Estimates for ideal, clean interfaces

surrogate r²SCAN+rVV10 gives P-3m1 Ba5Ta4O15(0001) on Pnna BiTaO4(010) an ideal work of separation (W_sep) of 0.9 J/m².
surrogate r²SCAN+rVV10 predicts that YSi(010) (Cmcm) on a ScRh3(110) (Pm-3m) substrate has an ideal work of separation (W_sep) of 4.2 J/m².
surrogate r²SCAN+rVV10 gives Ga(001) (Cmce) on a DyCl3(010) (Cmcm) substrate (remark: this method failed a lab check: work of separation) an ideal work of separation (W_sep) of 0.3 J/m².
surrogate r²SCAN+rVV10 gives Co(10-10) (P63/mmc) on a MgBr2(0001) (P-3m1) substrate (remark: this method failed a lab check: work of separation) an ideal work of separation (W_sep) of 0.2 J/m².